According to ML-r2SCAN, hexagonal Ir7Ta in P-6m2 has a resistivity–mean free path product along the best axis of 7.0 ×10⁻¹⁶ Ω m².
At the ML-r2SCAN level, MnNiGe in Pnma shows a resistivity–mean free path product along the best axis of 17.0 ×10⁻¹⁶ Ω m².
According to ML-r2SCAN, monoclinic Y6Si2GeS3 in C2/m has a resistivity–mean free path product along the best axis of 43.7 ×10⁻¹⁶ Ω m².
According to ML-r2SCAN, MnPd3Zn in C2/c has a resistivity–mean free path product along the best axis of 14.7 ×10⁻¹⁶ Ω m².
At the ML-r2SCAN level, tetragonal RuNb4Ta5 in P4/mmm shows a resistivity–mean free path product along the best axis of 5.14 ×10⁻¹⁶ Ω m².
According to ML-r2SCAN, hexagonal MnZr6Se2 in P-62m has a resistivity–mean free path product along the best axis of 12.4 ×10⁻¹⁶ Ω m².
According to ML-r2SCAN, CaHfZrIr2 in Cmmm has a resistivity–mean free path product along the best axis of 14.8 ×10⁻¹⁶ Ω m².
According to ML-r²SCAN+rVV10, monoclinic AuIrSr4 in C2/c has a resistivity–mean free path product along the best axis of 30.9 ×10⁻¹⁶ Ω m².
According to ML-r²SCAN+rVV10, monoclinic AgCuY3Po3GeTe in P21/m has a resistivity–mean free path product along the best axis of 29.5 ×10⁻¹⁶ Ω m².
At the ML-r2SCAN level, tetragonal Ga4AuPd3Sr2 in P-4m2 shows a resistivity–mean free path product along the best axis of 10.9 ×10⁻¹⁶ Ω m².
According to ML-r2SCAN, tetragonal YCaC4 in I41/amd has a resistivity–mean free path product along the best axis of 15.9 ×10⁻¹⁶ Ω m².
At the ML-r2SCAN level, hexagonal MgSc3 in P63/mmc shows a resistivity–mean free path product along the best axis of 17.1 ×10⁻¹⁶ Ω m².